Within ML-r2SCAN+rVV10 with HSE06 band edges, Pnma GeS(001) on F-43m BAs(110) is found to have a valence-band edge of the film above that of the substrate of -0.42 eV.

W at infinite dilution in bcc Nb was studied in ML-r²SCAN, where its solution enthalpy referenced to the pure solute element equals -0.05 eV.

Within ML-r2SCAN with HSE06's shift, non-crystalline scandium tantalum oxide (Ta/(Sc+Ta) = 0.33) (remark: a learned potential made the glass; this method failed a lab check) is found to have an estimated Tauc bandgap Eg of 5.00 eV.

Mn6Cu3H2O14 (C2/m) was studied in ML-r2SCAN+U, where its CBM effective mass equals 3.2 m_0.

Within ML-r²SCAN, non-crystalline Ga–Ge–Sb–Se (4 at.% Ga, 14 at.% Ge, 27 at.% Sb and 55 at.% Se) (remark: a learned potential made the glass) is found to have a static relative permittivity of 21.1.

amorphous Zr60H40 at 1.858 g/cm³ was studied in ML-r2SCAN+rVV10 (remark: a learned potential made the glass), where its Young's modulus equals 84 GPa.

Within ML-r2SCAN+U+rVV10, NiTcSbO7 (P-3) (remark: without LO-TO splitting) is found to have a maximum zone-center phonon frequency (no LO-TO splitting) of 913 cm-1.

Within ML-r2SCAN+rVV10, the trigonal Si3N4(10-10)/tetragonal BiOBr(001) interface (remark: this method failed a lab check) is found to have a work of interfacial separation of 0.44 J/m2.